A fitted model's guesses:

formula, method, remark, predicted Eg (Tauc) [eV]
amorphous Ti64Na22Te9Ni5 oxide, ML-r²SCAN with HSE06's shift, a learned potential made the glass; this method failed a lab check, 3.9
amorphous Nb0.7Ca0.2Zr0.1O2.15, ML-r²SCAN with HSE06's shift, a learned potential made the glass; this method failed a lab check, 4.3
amorphous Al0.48La0.34Si0.18O1.59, ML-r²SCAN with HSE06's shift, a learned potential made the glass; this method failed a lab check, 6.2
amorphous Hf0.64Sr0.29Al0.04Zr0.03O1.69, ML-r²SCAN with HSE06's shift, a learned potential made the glass; this method failed a lab check, 5.5
amorphous Ta0.52Si0.32B0.16O2.18, ML-r²SCAN with HSE06's shift, a learned potential made the glass; this method failed a lab check, 5.0
amorphous B0.58Si0.35Y0.07O1.675, ML-r²SCAN with HSE06's shift, a learned potential made the glass; this method failed a lab check, 7.2
amorphous Zr0.82Al0.11Si0.07O1.945, ML-r²SCAN with HSE06's shift, a learned potential made the glass; this method failed a lab check, 5.2
amorphous Hf68Se17Te15, ML-r²SCAN with HSE06's shift, a learned potential made the glass; this method failed a lab check, 2.5